Surrogate-model predictions

1. beta-Si3N4, first-neighbour pair formed by the Ta-on-Si substitution and an extra Mn atom between lattice sites: surrogate HSE06 (remark: shallow levels aren't counted) CBM-referenced depth of ε(-1/-2) 0.72 eV
2. α-Al2O3, H_i-N_i pair: estimated HSE06 (remark: shallow levels aren't counted) CBM-referenced depth of ε(+3/+2) 7.2 eV
3. monoclinic ZrO2, Mg-on-Zr substitution immediately neighbouring Y substituting for Zr: surrogate HSE06 (remark: shallow levels aren't counted) energy of the 0/-1 transition below the conduction band bottom 4.22 eV
4. Hf0.5Zr0.5O2 in hafnia's polar orthorhombic form, with Hf and Zr in alternate (001) planes, H interstitial as a nearest neighbour of Fe on the Hf sublattice: estimated HSE06 (remark: shallow levels aren't counted) CBM-referenced depth of ε(-3/-4) 0.21 eV